Task: estimate the ML-DD-RSH-CAM result for F on O's site in P2O5 in C2 (remark: further charges may be stable).
Answer: (0/-1) defect level above the top of the valence band 6.67 eV

Q: What does ML-r2SCAN+rVV10 with HSE06 band edges give for Li on Si's site in Ag15CuCd8Si8S32 in P1 (remark: further charges may be stable)?
A: The (0/-1) defect level above the top of the valence band is 0.50 eV.

Task: estimate the ML-r2SCAN with HSE06 band edges result for Ag on Cs's site in CsMg3PTe2 in P42/mmc (remark: further charges may be stable).
Answer: (0/-1) defect level above the top of the valence band 1.89 eV

Task: estimate the ML-HSE result for K on Ba's site in BaSO4 in Pnma (remark: further charges may be stable).
Answer: (0/-1) defect level above the top of the valence band 0.59 eV

Q: What does ML-HSE give for B on O's site in NiScO2 in R-3m (remark: further charges may be stable)?
A: The (0/-1) defect level above the top of the valence band is 1.33 eV.

Q: What does ML-r2SCAN+rVV10 with HSE06 band edges give for Ca vacancy in Ca16PtS15 in Im-3m (remark: further charges may be stable)?
A: The (0/-1) defect level above the top of the valence band is 0.72 eV.

Q: What does ML-r2SCAN with HSE06 band edges give for a C-on-N substitution in ordered In₀.₅Al₀.₅N in #122 (remark: further charges may be stable)?
A: The (0/-1) defect level above the top of the valence band is 1.46 eV.

Task: estimate the ML-HSE result for an Ag vacancy in BiAgCaTe₃ in #11 (remark: further charges may be stable).
Answer: (0/-1) defect level above the top of the valence band 0.00 eV

Task: estimate the ML-r2SCAN+rVV10 with HSE06 band edges result for a N-on-Se substitution in In₂Ag₂TeSe₃ in #5 (remark: further charges may be stable).
Answer: (0/-1) defect level above the top of the valence band 0.06 eV

Q: What does ML-HSE give for a C-on-Bi substitution in BiCa₃N in #221 (remark: further charges may be stable)?
A: The (0/-1) defect level above the top of the valence band is 0.27 eV.

Q: What does ML-HSE give for an O interstitial in ZrBa₆O₈ in #225 (remark: further charges may be stable)?
A: The (0/-1) defect level above the top of the valence band is 2.08 eV.

Task: estimate the ML-r2SCAN with HSE06 band edges result for an O interstitial in C₈H₇Br₂NO in #14 (remark: further charges may be stable).
Answer: (0/-1) defect level above the top of the valence band 2.76 eV

Q: What does ML-HSE give for a Se vacancy in ZnSrSeS in #160 (remark: further charges may be stable)?
A: The (0/-1) defect level above the top of the valence band is 2.49 eV.

Task: estimate the ML-DD-RSH-CAM result for a Ni-on-Sn substitution in SnCuEr₃S₇ in #173 (remark: further charges may be stable; 4f levels left out).
Answer: (0/-1) defect level above the top of the valence band 0.49 eV

Task: estimate the ML-r2SCAN with HSE06 band edges result for Te vacancy in Sc2TeSe2 in Immm (remark: further charges may be stable).
Answer: (0/-1) defect level above the top of the valence band 1.50 eV

Q: What does ML-r2SCAN with HSE06 band edges give for a C-on-As substitution in AuAsSe₄ in #15 (remark: further charges may be stable)?
A: The (0/-1) defect level above the top of the valence band is 0.72 eV.

Task: estimate the ML-r2SCAN with HSE06 band edges result for an O vacancy in Rh₂MgCaO₅ in #58 (remark: further charges may be stable).
Answer: (0/-1) defect level above the top of the valence band 1.92 eV

Q: What does ML-r2SCAN+rVV10 with HSE06 band edges give for Te on the Hg site in Zn₂HgTe₃ in #9 (remark: further charges may be stable)?
A: The (0/-1) defect level above the top of the valence band is 1.18 eV.

Q: What does ML-HSE give for N on S's site in Ca5SeS4 in C2/m (remark: further charges may be stable)?
A: The (0/-1) defect level above the top of the valence band is 1.19 eV.

Q: What does ML-HSE give for a Fe-on-Tm substitution in TmRbO₂ in #166 (remark: further charges may be stable; 4f levels left out)?
A: The (0/-1) defect level above the top of the valence band is 3.02 eV.

Q: What does ML-r2SCAN with HSE06 band edges give for a Lu vacancy in LuO₂ in #15 (remark: further charges may be stable)?
A: The (0/-1) defect level above the top of the valence band is 1.32 eV.

Task: estimate the ML-HSE result for C on Sb's site in SrSb2F12 in P-1 (remark: further charges may be stable).
Answer: (0/-1) defect level above the top of the valence band 3.17 eV

Task: estimate the ML-HSE result for N on Te's site in YCuTeS in P21/c (remark: further charges may be stable).
Answer: (0/-1) defect level above the top of the valence band 0.00 eV

Q: What does ML-r2SCAN+rVV10 with HSE06 band edges give for a N-on-Se substitution in GaSe in #160 (remark: further charges may be stable)?
A: The (0/-1) defect level above the top of the valence band is 0.18 eV.

Q: What does ML-r2SCAN with HSE06 band edges give for a P vacancy in Ba₂Ge₂AsP₃ in #5 (remark: further charges may be stable)?
A: The (0/-1) defect level above the top of the valence band is 0.65 eV.

Q: What does ML-DD-RSH-CAM give for a Mg-on-Sc substitution in ordered Sc₀.₁₂₅Al₀.₈₇₅N in #8 (remark: further charges may be stable)?
A: The (0/-1) defect level above the top of the valence band is 1.44 eV.

Task: estimate the ML-r2SCAN with HSE06 band edges result for Nb vacancy in KNbO3 in R-3 (remark: further charges may be stable).
Answer: (0/-1) defect level above the top of the valence band 2.29 eV

Task: estimate the ML-DD-RSH-CAM result for an Al-on-Ge substitution in Ge₃TeSe₂ in #156 (remark: further charges may be stable).
Answer: (0/-1) defect level above the top of the valence band 0.27 eV

Task: estimate the ML-HSE result for interstitial Pb in Ca4Mg2PbO8 in Fm-3m (remark: further charges may be stable).
Answer: (0/-1) defect level above the top of the valence band 3.31 eV

Task: estimate the ML-r2SCAN+rVV10 with HSE06 band edges result for a Cs vacancy in Cs₂PSe₅ in #2 (remark: further charges may be stable).
Answer: (0/-1) defect level above the top of the valence band 0.61 eV

Q: What does ML-HSE give for a Ti-on-Tl substitution in TlZnPS in #160 (remark: further charges may be stable)?
A: The (0/-1) defect level above the top of the valence band is 1.23 eV.

Q: What does ML-HSE give for Tm on W's site in WSeS in P-6m2 (remark: further charges may be stable; 4f levels left out)?
A: The (0/-1) defect level above the top of the valence band is 0.14 eV.